Task: estimate the ML-r²SCAN+rVV10 result for the (10-11) facet of barium strontium arsenide (BaSr2As2) [P-3m1].
Answer: ionization potential 3.16 eV

Q: What does an ML model of a dielectric-dependent hybrid + SOC give for a SrSnO3/KTaxNb1−xO3 (x = 0.5) heterostructure on BiScO3(001) (remark: this method failed a lab check)?
A: The hole barrier from the first layer into the second layer is -0.62 eV.

Task: estimate the ML-HSE06 + SOC result for an In0.625Al0.375As0.9375Sb0.0625/InAs heterostructure on GaP0.1875Sb0.8125(110) (remark: this method failed a lab check).
Answer: hole barrier from the first layer into the second layer -0.19 eV

Q: What does ML-r2SCAN meta-GGA give for hafnium scandium oxide (HfScO3) [Cc]?
A: The incompressibility is 186 GPa.

Q: What does ML-r2SCAN meta-GGA give for the (001) surface of Ti2Co2SnSe [P-4m2]?
A: The ionization potential is 3.93 eV.

Q: What does ML-r2SCAN meta-GGA give for Sr2InTcPd3W(22-1) [C2]?
A: The surface formation energy is 1.10 J/m^2.

Task: estimate the ML-r²SCAN+rVV10 with HSE06 band edges result for Ar(111)/KCl(100).
Answer: hole barrier from the film into the substrate -3.93 eV

Task: estimate the ML-r²SCAN+rVV10 result for InSbS3 [P21/m].
Answer: average lattice thermal conductivity κL at 300 K without isotope scattering (Boltzmann transport equation, r2SCAN) 2.37 W/m-K